{"formula": "tantalum germanium titanium oxide glass (Ge/(Ta+Ge+Ti) = 0.14, Ti/(Ta+Ge+Ti) = 0.14)", "xc": "ML-r²SCAN", "remark": "a learned potential made the glass", "static dielectric constant": 17.5}
{"formula": "KNaRuF6", "sg": "Pbcn", "xc": "ML-r²SCAN", "hole mass [m_e]": 33}
{"formula": "orthorhombic K2Sb2Fe4O11", "sg": "Cmmm, no. 65", "xc": "ML-r2SCAN+U", "hole mass [m_e]": 12.7}
{"formula": "rhombohedral Hf7Sn4", "sg": "R-3m, no. 166", "xc": "ML-r²SCAN", "plasma frequency [eV]": 2.53}
{"formula": "tetragonal In", "sg": "I4/mmm, no. 139", "case": "dilute Ge dopant", "xc": "ML-r²SCAN", "heat of solution from its element [eV]": 0.75}
{"formula": "tetragonal Be2SnSiAs4", "sg": "I-4, no. 82", "case": "Eu-on-Sn substitution (Eu_Sn)", "xc": "ML-HSE", "remark": "further charges may be stable", "transition level above valence band (0/-1) [eV]": 0.35}
{"formula": "hexagonal HfAu2Ga(11-22) surface", "sg": "P63/mmc, no. 194", "xc": "ML-r2SCAN+rVV10", "work function [eV]": 4.40}
{"formula": "amorphous Hf41Al41P18 oxide", "xc": "ML-r2SCAN+rVV10", "remark": "a learned potential made the glass", "Young's modulus [GPa]": 121}
{"formula": "monoclinic Ba5SnTe6", "sg": "C2/m, no. 12", "case": "La-on-Ba substitution (La_Ba)", "xc": "ML-r2SCAN+rVV10 with HSE06 band edges", "remark": "further charges may be stable", "transition level above valence band (+1/0) [eV]": 2.24}
{"formula": "AgNbO3/Ca0.5Pb0.5SnO3 on Ba0.5Pb0.5Zr0.5Ge0.5O3(001)", "xc": "an ML model of a dielectric-dependent hybrid+SOC", "remark": "this method failed a lab check", "electron barrier from the first layer into the second [eV]": 1.00}
{"formula": "film of β-Mn-type Mo3Al2C(100) on cubic CeO2(110)", "xc": "ML-r2SCAN+rVV10", "remark": "this method failed a lab check", "work of separation [J/m²]": 2.60}
{"formula": "cubic Mo3Ge2C", "sg": "P4132, no. 213", "case": "one germanium and one molybdenum atom with their lattice sites swapped, charge: 0", "xc": "ML-r²SCAN", "energy to exchange two nearby atoms [eV]": 2.39}